Estimates, from a fitted model

Columns: ML-estimated band gap [eV]; ML-estimated average atomic volume [Å³]
Ni1 P4: 0.40 15.45
YH2BrO5: 4.86 12.11
Mo1 O6 Sn3 (space group C2/c): 2.32 16.48
Ag1 In1 Te3 Zn1: 1.30 31.1
As2 Sb2 Si1 Tb2 Zn1: 0.56 24.4
ZrSi0.96Ge0.04O4: 7.03 10.85
Li4MgAs6C6S6: 2.25 20.6
MgH6C2Cl2O4: 6.34 11.50
Sr0.3Pb0.7Se: 1.11 29.2
Bi2 Cl12 Cs4 Cu1: 2.06 31.7
Ba1 Br1 La1 O2: 4.86 22.7
Cd1 Cl4 Cr3 S2: 2.21 21.1
Pb0.25Ba0.75S: 2.28 30.5
BiOCl0.42I0.58: 1.92 22.0
Ag2 S4 Sn1 Tl2: 1.89 24.7
As1 Cu1 K2 S3: 1.99 25.8
Cs8ScAgPd3Br24: 1.35 34.2
O1 P1 Ru1: 1.51 12.04
Mn1 Se4 Y2: 2.09 27.0
Ba5.94Sr0.06Se5O: 3.09 33.1
DyCl0.95Br0.05O: 5.66 17.15
Al0.05Yb0.95S: 1.04 22.6
TiSbO0.03S2.97: 0.85 21.4
Cs3Bi1.3Sb0.7Br9: 2.42 38.5
Cl6 In1 Na1 Rb2: 4.65 28.0
Mg0.4Ba0.6Al2Se4: 3.66 26.3
Li0.9K0.1ZnP: 2.05 16.87
Ca0.99La0.01SnO3: 4.61 12.40
B4 H6 S4 Tc1: 2.74 13.12
C4.9N0.1FeO5: 3.80 15.65
Na2Al2GeSe6: 2.75 26.4
CuGa0.84In0.16Se2 (space group I-42d): 1.54 22.2